{"compound": "Sc6TaPS7", "space_group": "Cmcm", "method": "ML-r²SCAN+rVV10", "wavelength of the reflectance dip [nm]": 462}
{"compound": "Al0.04Ge0.84As0.12 glass", "method": "ML-r²SCAN+rVV10", "remark": "a learned potential made the glass", "CN_avg": 4.2}
{"compound": "Ca2CoGe2O7", "space_group": "P-3m1", "method": "ML-r²SCAN+U shifted to the HSE06 gap", "index of refraction for c-polarized light (589 nm)": 1.83}
{"compound": "ScMoPo4", "space_group": "Pbcn", "system": "at a temperature of 300 K", "method": "ML-r²SCAN+U", "Γ_4ph as a percentage of Γ_total for heat-carrying phonons": 6.4}
{"compound": "Mo2GeO6", "space_group": "P42/mnm", "system": "at a temperature of 300 K", "method": "ML-r²SCAN+U", "lattice thermal conductivity [W m⁻¹ K⁻¹]": 20.8}
{"compound": "Mg17Mn3O20", "space_group": "I4/m", "method": "ML-hybrid DFT (HSE06)", "magnetization [T]": 0.001}
{"compound": "MgHf2O2(PO4)2", "space_group": "Fdd2", "method": "ML-r²SCAN shifted to the HSE06 gap", "absorption threshold for vertical transitions at α = 1 μm⁻¹ [eV]": 6.88}
{"compound": "MoRh8", "space_group": "I4/mmm", "method": "ML-DFT (r2SCAN)", "electrical resistivity times electron MFP [×10⁻¹⁶ Ω m²]": 7.2}